Estimates, from a fitted model

For each compound: ML-estimated atomic volume [Å³/atom]; ML-estimated heat of formation [eV/atom]
Tb3Cr3Ga2Si: 19.40 -0.49
Sb3H6C3Se3O14: 13.34 -1.1
yttrium strontium chloride Y5SrCl8: 27.1 -2.1
MnFe8Si6Se21 (space group R-3c): 22.1 -0.50
BaTe2H10: 15.82 -0.15
potassium molybdenum bromide K2MoBr6: 30.9 -1.3
CHMgRu2S7: 18.69 -0.49
InPtSn2: 22.5 -0.43
EuH2C2S6: 19.88 -0.48
neodymium zinc phosphide NdZn4P12 (space group Im-3): 18.97 -0.44
strontium titanium nitride Sr4TiN4: 18.58 -1.1
KAs2P2: 27.3 -0.29
CsFeBV3S11: 23.2 -0.8
Si5N6O5: 12.91 -1.7
Li4H6C6Br5NO2: 15.27 -0.72
vanadium copper yttrium oxide V2Cu3Y4O14: 12.87 -2.8
CdI3Na: 35.9 -1.0
KDyMgFe3Se6: 23.7 -1.1
neodymium manganese iron silicide NdMn5FeSi6: 13.39 -0.44
SnGe2N7: 11.69 0.18
YBiWSeO: 20.0 -1.4
Rb4Mo5H4Se2S23: 23.5 -0.60
manganese lead oxide Mn2PbO2: 15.24 -1.4
KH2SNO3 (space group Pbca): 12.60 -1.2
Cs2CaP2O7: 16.68 -2.8
Ba2YbAsO6: 14.27 -3.0
titanium selenide TiSe16 (space group Cmcm): 27.2 -0.17
In(TeO4)F: 13.08 -1.6
Ge5Pt3Tb2: 18.16 -0.9
MnVH2O5: 10.35 -1.8
copper cadmium chloride Cu2CdCl6: 22.8 -0.9
TaAg0.25K0.75P4O13: 14.44 -2.5